Values estimated by a neural network for real and hypothetical materials (not calculations):

Te2C5Se3O5 [R3m, #160] by ML-r²SCAN+rVV10 => enthalpy of formation -0.39 eV per atom
Fr2SnW3S3I9 [Fm-3m], (110) surface, from the bulk band edges by ML-r²SCAN+rVV10 => valence band maximum below the vacuum level 5.39 eV
monolayer InSe on TaSe2 by ML-r²SCAN+rVV10 with HSE06 band edges (remark: this method failed a lab check) => Φ_Bn 1.41 eV
La3CuIn5 [P4bm, #100] by ML-r2SCAN meta-GGA => enthalpy of formation -0.59 eV per atom